Rough figures, taken from calculations and perturbed at random

Crystal & Space group & Case & Method & Remark & Transition level above valence band (-6/-8) [eV] \\
\hline
o-HfO2 & Pca21 & Al occupying one Hf site adjacent to Ta occupying one Hf site & approximate HSE06 & some electrons of Al_Hf–Ta_Hf(-6) may be the host's own; Al_Hf–Ta_Hf(-6) may not be converged; some electrons of Al_Hf–Ta_Hf(-8) may be the host's own; Al_Hf–Ta_Hf(-8) may not be converged & 6.02 \\